{"compound": "(0 0 1)-oriented CsGaSeCl2 surface", "space_group": "No. 71", "method": "ML-r²SCAN", "γ_surf [J/m^2]": 0.1}
{"compound": "Ti", "space_group": "No. 194", "system": "dilute limit of Rh doping", "method": "ML-r²SCAN", "solution energy E_sol (elemental solute reference) [eV]": -0.9}